1. NbAs(001)/ZnSb2O6(100) junction: ML-r2SCAN+rVV10 shortest interatomic distance across the interface 1.95 Å
2. Im-3m Li(111) on C2/c Bi2Se3O10(11-1): ML-r2SCAN+rVV10 shortest interatomic distance across the interface 1.80 Å
3. CaTe(100)/cubic C(100) junction: ML-r2SCAN+rVV10 shortest interatomic distance across the interface 2.26 Å
4. Mg2Ge(111)/KAgO(110) junction: ML-r2SCAN+rVV10 shortest interatomic distance across the interface 1.97 Å
5. R3m Sb2TeSe2(0001) on P-1 Fe3Al2Si3(001): ML-r2SCAN+rVV10 shortest interatomic distance across the interface 2.50 Å
6. TbZn(110)/CaO(100) junction: ML-r2SCAN+rVV10 shortest interatomic distance across the interface 2.28 Å
7. PtSn2(111)/cubic C(111) junction, coincidence cell 2: ML-r2SCAN+rVV10 shortest interatomic distance across the interface 2.21 Å
8. CdCl2(0001)/monoclinic HfZrO4(102) [ferroelectric hafnia (210)] junction: ML-r2SCAN+rVV10 shortest interatomic distance across the interface 2.85 Å
9. Ba3V2O8(0001)/Na2PtO2(010) junction: ML-r2SCAN+rVV10 shortest interatomic distance across the interface 2.37 Å
10. Pnma PrScO3(100) on P41212 SiO2(100): ML-r2SCAN+rVV10 shortest interatomic distance across the interface 1.62 Å
11. Fm-3m Na2S(111) on Pm-3m SmRh(110): ML-r2SCAN+rVV10 shortest interatomic distance across the interface 2.69 Å
12. P-6m2 LiPd(10-10) on Fm-3m Xe(100): ML-r2SCAN+rVV10 shortest interatomic distance across the interface 3.28 Å
13. PbTe(111)/cubic GeTe(100) junction: ML-r2SCAN+rVV10 shortest interatomic distance across the interface 3.18 Å
14. cubic ZrO2(110)/cubic SrZrO3(100) junction, coincidence cell 4: ML-r2SCAN+rVV10 shortest interatomic distance across the interface 2.05 Å
15. RbLaO2(0001)/PtS2(0001) junction: ML-r2SCAN+rVV10 shortest interatomic distance across the interface 3.42 Å
16. Fm-3m Ar(100) on Pm-3m BaSnO3(100), fit 3: ML-r2SCAN+rVV10 shortest interatomic distance across the interface 3.24 Å